Estimates, from a fitted model

Columns: ML-estimated formation enthalpy [eV/atom]; ML-estimated Debye temperature [K]; ML-estimated tensile modulus [GPa]; ML-estimated average atomic volume [Å³]
Te$_{0.75}$Sn$_{1.03}$Br$_{0.25}$ is -0.37 179 47.0 31
Na2Pd4Mo is -0.14 249 105 16.7
Mn$_{3}$B is -0.26 571 292 10.0
Ca$_{3}$In$_{2}$Pd$_{3}$ is -0.71 232 67 23
Rb$_{2}$Na$_{3}$Nb$_{3}$WO$_{13}$ is -2.6 342 77 15.0
CuH$_{8}$O$_{4}$F$_{2}$ (Pbcn, no. 60) is -1.2 427 44.7 8.3
GdIn$_{2}$ is -0.58 202 77 26
CeV$_{5}$O$_{14}$ is -2.6 371 71 13.7
STeCl5 is -0.40 145 13.6 29
HoBrO is -3.3 234 69 19.9
YCF$_{7}$ is -3.1 298 37.6 13.9
MnCo$_{2}$Ru$_{9}$ is 0.02 481 390 13.2
MgSnF$_{6}$ is -3.2 363 60 13.5
Sr3O6Cl2 is -1.8 280 48.3 17.0
LaNdO3 (Pnma) is -3.7 387 154 16.0
Y$_{3}$CoI$_{12}$ is -1.3 122 19.1 40